Surrogate-model predictions

Within ML-HSE06, the first-neighbour pair formed by the S-on-C substitution and an extra Ni atom between lattice sites in 4H-SiC is found to have a Fermi-level-dependent binding energy at mid-gap of 0.12 eV.

Interstitial Sb in the +1 charge state in ZrO2 [P21/c] (monoclinic) was studied in surrogate r2SCAN, where its migration barrier equals 2.17 eV.

Within surrogate r2SCAN, the C_B–V_B complex in charge state 0 in BAs (zinc-blende) is found to have a migration enthalpy of 3.76 eV.

C on As's site next to Cl on As's site in zinc-blende GaAs was studied in ML-estimated HSE06 (remark: shallow levels aren't counted), where its depth of the +1/0 level below the CBM equals 0.17 eV.

Within ML-predicted HSE06, the nearest-neighbour pair of one Ca atom in place of a host Cd atom and a vacancy left by a missing Te atom in zinc-blende CdTe is found to have a binding energy with the Fermi level at mid-gap of 0.18 eV.

La at a site normally held by Hf as a nearest neighbour of one Cu atom in an interstitial position in polar orthorhombic HfO2 was studied in surrogate HSE06, where its energy lowering upon pairing, La_Hf(0) + Cu_i(+2) → La_Hf–Cu_i(+2) equals 0.54 eV.

An interstitial Na atom paired with an interstitial vanadium atom in Si was studied in ML-estimated HSE, where its pair binding energy ((Na_i-vanadium_i)^2+ from Na_i^1+ + vanadium_i^1+, energy released on pairing) equals -0.06 eV.

Within ML-predicted HSE06, Mg on Be's site next to Nb on Be's site in wurtzite BeO [P63mc] is found to have a complex binding energy for total charge +3 of -0.04 eV.

Within ML-predicted HSE06, the Cu_Ga-W_Ga complex in β-Ga2O3 is found to have a binding energy (positive if they attract) (Fermi level at the conduction band's bottom) of 0.35 eV.

Within estimated HSE06, N on C's site next to Si on C's site in C [Fd-3m] is found to have a stabilization energy of the pair in N_C(0) + Si_C(0) → N_C–Si_C(0) of 1 eV.

The Mn_Y–V_Y complex [-4] in YOF (rhombohedral) was studied in ML-HSE06, where its hopping barrier for long-range diffusion equals 2.8 eV.

C at a Sr site paired with a Li_i interstitial in tetragonal SrTiO3 was studied in surrogate HSE06, where its binding energy with the Fermi level at the conduction band's bottom equals 0.87 eV.

Interstitial Cr next to interstitial Ni in sinoite (Si2N2O) was studied in ML-estimated HSE06 (remark: shallow levels aren't counted), where its transition level above valence band (+2/+1) equals 1.47 eV.

Within ML-predicted HSE06, interstitial Cl next to interstitial Cl in wurtzite GaN is found to have a complex binding energy, Cl_i(-1) + Cl_i(0) → Cl_i–Cl_i(-1) of 0.91 eV.

The Br_O substitutional defect directly beside the Cl-on-O substitution in alpha-Al2O3 [R-3c] was studied in surrogate HSE06 (remark: shallow levels aren't counted), where its ε(+3/+2) referenced to the valence band edge equals 0.02 eV.

Within ML-estimated HSE06, As in place of one Si atom next to substitutional Sb on the Si sublattice in α-quartz SiO2 [P3221] (remark: shallow levels aren't counted) is found to have a transition level above valence band (+2/0) of 2.92 eV.

S atom at an interstitial site, q = -2 in Sc2O3 (bixbyite) was studied in ML-predicted HSE06, where its diffusion barrier equals 1.78 eV.

The first-neighbour pair formed by a single Ni interstitial and F occupying one O site in fluorite CeO2 was studied in ML-predicted HSE06, where its binding energy (positive if they attract) (F_O(+1) + Ni_i(+2) → F_O–Ni_i(+3)) equals -0.13 eV.

Within surrogate HSE06, Ta_i^+3 in LaAlO3 (rhombohedral) is found to have a diffusion barrier of 1.78 eV.

Interstitial Mn beside Sn at an In site in zinc-blende InP was studied in surrogate HSE06, where its binding energy, neutral complex from neutral partners equals 0.1 eV.

Within ML-r2SCAN, interstitially diffusing Mn in charge state +3 in AlN [P63mc] (wurtzite) is found to have a hopping barrier for long-range diffusion of 2.13 eV.

Within surrogate HSE06, S on N's site next to interstitial Na in cubic BN is found to have a binding energy (positive if they attract) (between neutral defects) of 0.72 eV.

Within ML-estimated HSE06, Li substituting for In in the first coordination shell of Si occupying one In site in In0.5Ga0.5As, with In and Ga in alternate (001) planes (the real alloy is mostly random) is found to have a binding energy (positive if they attract) (Li_In(-1) + Si_In(+1) → Li_In–Si_In(0)) of 0.4 eV.

Within estimated HSE06, N on the O site paired with Sb at a Zr site in Hf0.5Zr0.5O2 in hafnia's polar orthorhombic form, with Hf and Zr in alternate (001) planes is found to have a charge-neutral pair binding energy of 3.18 eV.